Formula	Space group	Theory	Result
CrIn₃Br₆Cl₃	Pnna	ML-r2SCAN	electronic permittivity by r2SCAN 4.25
ErTi₃Mn₄O₁₅	R3	ML-HSE06	electronic permittivity 6.71
ScBO3	R-3c	ML-r2SCANh	electronic permittivity 3.44
Ag₂SiSeS₂	Imm2	ML-r2SCAN	electronic permittivity by r2SCAN 6.79
Ca₃AlFeMo₃O₁₅	Ia3̄d	ML-HSE06	electronic permittivity 3.60
Ba₂LaMg₃RuO₉	P1	ML-r2SCAN0	electronic permittivity 4.19
La2Te2S3O3F2	P21/c	ML-HSE06	electronic permittivity 5.20
CsGaSnS₄	P2₁/m	ML-r2SCAN	electronic permittivity by r2SCAN 4.34
Zn₅Ga₂Te₂Se₃O₃	C2/m	ML-r2SCAN	electronic permittivity 6.31
RbBW₂O₈	P2₁/m	ML-r2SCAN	electronic permittivity 3.50
Sr₂ZrTiO₆	P3m1	ML-HSE06	electronic permittivity 4.43
Mg₁₅ZnS₁₆	Im3̄m	ML-r2SCANh	electronic permittivity 4.94
LaTiSbO₆	I4mm	ML-r2SCANh	electronic permittivity 4.20
Ga8CoRh7O24	Pnma	ML-HSE06	electronic permittivity 5.27
ZrTiCu₂O₄	P1̄	ML-HSE06	electronic permittivity 6.49
Lu₂ZnB₄O₁₀	P2₁/c	ML-r2SCAN and HSE06	electronic permittivity 3.31